Surrogate-model predictions

When the arsenic-vacancy pair (AsW–VS) in 2H-tungsten disulphide (P63/mmc, hexagonal) is calculated with estimated DFT-HSE06, the association energy for neutral pair from neutral constituents (isolated defects minus complex) is 0.61 eV. When the lithium-nickel pair (Li_{Al}–Ni_{i}) in corundum (aluminium oxide) is calculated with ML-DFT-HSE06, the association energy for (Li_{Al}-Ni_{i})^2+ from Li_{Al}^0 + Ni_{i}^2+ (isolated defects minus complex) is 2.58 eV. When Mg on Si's site next to N on Si's site in diamond cubic Si (Fd-3m) is calculated with ML-DFT-HSE06, the association energy for (Mg_{Si}-N_{Si})^1+ from Mg_{Si}^0 + N_{Si}^1+ (isolated defects minus complex) is 2.08 eV. When the beryllium-nitrogen pair (Be_{i}–N_{i}) in rock-salt magnesia is calculated with ML-predicted DFT-HSE06, the association energy for (Be_{i}-N_{i})^3+ from Be_{i}^2+ + N_{i}^1+ (isolated defects minus complex) is -0.39 eV. We ran ML-estimated DFT-HSE06 on the zinc-sodium pair (Zn_{Zr}–Na_{i}) in baddeleyite (zirconium oxide) and found that its association energy for (Zn_{Zr}-Na_{i})^0 from Zn_{Zr}^1- + Na_{i}^1+ (isolated defects minus complex) is 0.99 eV. When the titanium-zirconium pair (TiLa–ZrLa) in hexagonal lanthanum(III) oxide (P-3m1, trigonal) is calculated with surrogate DFT-HSE06, the association energy for (Ti_{La}-Zr_{La})^2- from Ti_{La}^1- + Zr_{La}^1- (isolated defects minus complex) is 0.28 eV. When the barium-oxygen pair (Ba_{Hf}–O_{i}) in baddeleyite-type hafnium dioxide is calculated with estimated DFT-HSE06, the association energy for (Ba_{Hf}-O_{i})^2- from Ba_{Hf}^2- + O_{i}^0 (isolated defects minus complex) is 0.97 eV. When the cadmium-tantalum pair (CdSi–TaSi) in β-trisilicon tetranitride is calculated with ML-predicted DFT-HSE06, the association energy for (Cd_{Si}-Ta_{Si})^3- from Cd_{Si}^2- + Ta_{Si}^1- (isolated defects minus complex) is -0.61 eV. We ran estimated DFT-HSE06 on the lanthanum-lithium pair (LaIn–LiZn) in InGaZnO4 (indium gallium zinc oxide) (P2/m, monoclinic) (ordered alloy phase) and found that its association energy for (La_{In}-Li_{Zn})^0 from La_{In}^0 + Li_{Zn}^0 (isolated defects minus complex) is 0.16 eV. We ran ML-estimated DFT-HSE06 on Au on Ge's site next to interstitial K in diamond-cubic Ge (Fd-3m) and found that its association energy for (Au_{Ge}-K_{i})^1- from Au_{Ge}^2- + K_{i}^1+ (isolated defects minus complex) is 0.8 eV. We ran ML-DFT-HSE06 on the titanium-potassium pair (Ti_{Ga}–K_{i}) in beta-gallia and found that its association energy for EF at the CBM (isolated defects minus complex) is 0.07 eV. When the lanthanum-manganese pair (LaZn–MnZn) in zinc-blende ZnSe (F-43m, cubic) is calculated with ML-estimated DFT-HSE06, the association energy for (La_{Zn}-Mn_{Zn})^0 from La_{Zn}^1+ + Mn_{Zn}^1- (isolated defects minus complex) is 0.51 eV.